Within ML-DFT-r2SCAN, monoclinic LiZnAlS3 (space group Cc, no. 9) is found to have a predicted band-gap energy of 3.90 eV.
Within ML-r²SCAN+rVV10 with HSE06 band edges, GaS monolayer contacted by Al(100) (remark: this method failed a lab check) is found to have an n-type Schottky barrier of 0.84 eV.
tetragonal Y2ScGa2 (space group P4/mbm, no. 127) was studied in ML-DFT-r2SCAN, where its modulus of elasticity in shear equals 46.7 GPa.
Within ML-r²SCAN+rVV10, Ca8In9Ga4Au6 (space group C2221) is found to have a bulk modulus of 63 GPa.
Within ML-r²SCAN+rVV10 with HSE06 band edges, CuBS2(103)/hexagonal BN(0001) is found to have a valence band step from BN to CuBS2 of 0.89 eV.
Within ML-r²SCAN+rVV10, a film of MgCl2(0001) on HfTe3(101), lattice match 3 (remark: this method failed a lab check) is found to have a W_sep of 0.16 J/m2.
Within ML-r²SCAN+rVV10, Fm-3m Rh(111) on Im-3m Mo(110) (remark: this method failed a lab check) is found to have a W_sep of 5.80 J/m2.
In(101) deposited on IrO2(110) was studied in ML-r²SCAN+rVV10 (remark: this method failed a lab check), where its W_sep equals 2.40 J/m2.
Ca3NiH (space group P-6m2) was studied in ML-DFT-r2SCAN (remark: without LO-TO splitting), where its highest-frequency Γ mode without LO–TO splitting equals 695 cm^-1.
Within ML-DFT-r2SCAN, U3Pd20Ge6 (space group Fm-3m) is found to have a predicted band-gap energy of 0.00 eV.
tetragonal Ba7Bi3O2(110) surface (space group I4/mmm, no. 139) was studied in ML-r²SCAN+rVV10, where its work function Φ equals 2.25 eV.
Within ML-DFT-r2SCAN, rhombohedral InZr3F15 (space group R-3c, no. 167) is found to have a modulus of elasticity in shear of 56 GPa.
rhombohedral Sr3Ca2Sn5F10 (space group R3m, no. 160) was studied in ML-DFT-r2SCAN (remark: without LO-TO splitting), where its highest-frequency Γ mode without LO–TO splitting equals 398 cm^-1.
Within ML-DFT-r2SCAN, an amorphous SiO2/HfO2 stack with an oxide layer whose cations are 75% molybdenum and 25% thorium (remark: a learned potential made the glass; this method failed a lab check; the HfO2 is largely crystalline) is found to have a threshold voltage shift ΔVth of -0.264 V.
monoclinic KLiV2O6 (space group C2/c, no. 15) was studied in ML-DFT-r2SCAN, where its modulus of elasticity in shear equals 16.3 GPa.
a film of Fe4N(110) on TaON(100) was studied in ML-r²SCAN+rVV10 (remark: this method failed a lab check), where its W_sep equals 2.24 J/m2.